A fitted model's guesses for known or invented materials:

When C4H18Ca2Cl4O8 [P21/c] is calculated with ML-r2SCAN+rVV10 shifted to the HSE06 gap, the Δn at 589 nm is 0.035.

We ran ML-r2SCAN+U shifted to the HSE06 gap on ZnGeF4 [Cmmm] and found that its Δn at 589 nm is 0.036.

When orthorhombic Ba₂Sr₆PbTi₇O₂₄ [Cmm2] is calculated with ML-r2SCAN+U shifted to the HSE06 gap, the Δn at 589 nm is 0.0140.

We ran ML-r2SCAN shifted to the HSE06 gap on monoclinic EuGa₂Te₄ [P2₁/c] and found that its Δn at 589 nm is 0.227.

We ran ML-r2SCAN+rVV10 shifted to the HSE06 gap on monoclinic C₁₁H₁₆Ag₄I₄N₄ [P2/c] and found that its Δn at 589 nm is 0.097.

We ran ML-r2SCAN shifted to the HSE06 gap on orthorhombic CaSeO₄ (calcium selenate) [Pnma] and found that its Δn at 589 nm is 0.032.

We ran ML-r2SCAN+U shifted to the HSE06 gap on Sr3Cr2HfO9 [C2] and found that its Δn at 589 nm is 0.44.

When triclinic C₂₄H₂₄Bi₂O₈ [P1̄] is calculated with ML-r2SCAN+rVV10 shifted to the HSE06 gap, the Δn at 589 nm is 0.26.